Neural-network predictions:

compound, theory, remark, result
In0.75Al0.25As0.5625P0.4375/Ga0.625In0.375As interface on a (001) InP substrate, ML-HSE06 + spin-orbit coupling, this method failed a lab check, valence-band edge of In0.75Al0.25As0.5625P0.4375 above that of In0.375Ga0.625As -0.34 eV
In0.0625Al0.625Ga0.3125As/Al0.6875In0.3125P interface on a (001) GaAs substrate, ML-HSE06 + spin-orbit coupling, this method failed a lab check, valence-band edge of In0.0625Al0.625Ga0.3125As above that of In0.3125Al0.6875P 0.51 eV
In0.3125Al0.6875As0.6875P0.3125/In0.875Al0.125As0.0625P0.9375 on InP(001), ML-HSE06 + spin-orbit coupling, this method failed a lab check, valence-band edge of In0.3125Al0.6875As0.6875P0.3125 above that of In0.875Al0.125As0.0625P0.9375 0.11 eV
In0.625Al0.375As/In0.4375Ga0.5625As0.75Sb0.25 on In0.77Ga0.23P(001), ML-HSE06 + spin-orbit coupling, this method failed a lab check, valence-band edge of In0.625Al0.375As above that of In0.4375Ga0.5625As0.75Sb0.25 -0.50 eV
Si0.21875Ge0.75Sn0.03125/Ga0.8125In0.1875As interface on a (001) GaAs substrate, ML-HSE06 + spin-orbit coupling, this method failed a lab check, valence-band edge of Si0.21875Ge0.75Sn0.03125 above that of In0.1875Ga0.8125As 0.35 eV
In0.0625Al0.9375As/In0.5Ga0.5As0.9375P0.0625 on In0.875Al0.125As(001), ML-HSE06 + spin-orbit coupling, this method failed a lab check, valence-band edge of In0.0625Al0.9375As above that of In0.5Ga0.5As0.9375P0.0625 -0.32 eV
Al0.9375Ga0.0625P0.75Sb0.25/AlP0.875As0.125 interface on a (001) In0.1875Ga0.8125P substrate, ML-HSE06 + spin-orbit coupling, this method failed a lab check, valence-band edge of Al0.9375Ga0.0625P0.75Sb0.25 above that of AlAs0.125P0.875 0.83 eV
In0.5625Ga0.4375As0.25P0.75/Al0.9375In0.0625As interface on a (001) GaAs substrate, ML-HSE06 + spin-orbit coupling, this method failed a lab check, valence-band edge of In0.5625Ga0.4375As0.25P0.75 above that of In0.0625Al0.9375As 0.22 eV